Estimates, from a fitted model

Hg0.17Sc0.08Ti0.92S2 is characterized by an ML-estimated band-gap energy of 0.53 electron volts. GaSb0.98As0.02 is characterized by an ML-estimated band-gap energy of 0.58 electron volts.